amorphous Al0.38Si0.37Y0.25O1.06N0.41 by ML-r²SCAN (remark: a learned potential made the glass) => estimated electronic gap counting tail states 3.5 eV
amorphous SiO2–MgO–SrO (50 mol% SiO2, 32 mol% MgO, 18 mol% SrO) by ML-HSE06 (remark: a learned potential made the glass) => estimated electronic gap counting tail states 5.4 eV
amorphous Y2O3–SiO2–Al2O3–Ta2O5 (28.7 mol% Y2O3, 45 mol% SiO2, 17.8 mol% Al2O3, 8.5 mol% Ta2O5) by ML-r²SCAN (remark: a learned potential made the glass) => estimated electronic gap counting tail states 4.3 eV
amorphous Se87Sr13 oxynitride with 19% N by ML-r²SCAN (remark: a learned potential made the glass) => estimated electronic gap counting tail states 2.5 eV
amorphous As9Sb11Se80 (at.%) by ML-HSE06 (remark: a learned potential made the glass) => estimated bandgap without tail states 1.8 eV
amorphous Ge29Si5S66 (at.%) by ML-r2SCAN+D3 (remark: a learned potential made the glass) => estimated bandgap without tail states 2.4 eV
amorphous SiO2–Ta2O5 (90.1 mol% SiO2, 9.9 mol% Ta2O5) by ML-HSE06 (remark: a learned potential made the glass) => estimated electronic gap counting tail states 5.6 eV
amorphous Al2O3–SiO2–MgO (35.1 mol% Al2O3, 37.8 mol% SiO2, 27 mol% MgO) by ML-r²SCAN (remark: a learned potential made the glass) => estimated electronic gap counting tail states 4.2 eV
amorphous Ga13As19Se68 (at.%) by ML-r2SCAN+D3 (remark: a learned potential made the glass) => estimated bandgap without tail states 1.5 eV
amorphous As49Te51 (at.%) by ML-HSE06 (remark: a learned potential made the glass) => estimated bandgap without tail states 1.3 eV
amorphous Ga29As19Sb6Se46 (at.%) by ML-HSE06 (remark: a learned potential made the glass) => estimated bandgap without tail states 2.1 eV
amorphous Si0.74Sc0.21Ti0.05O1.01N0.59 by ML-HSE06 (remark: a learned potential made the glass) => estimated electronic gap counting tail states 3.6 eV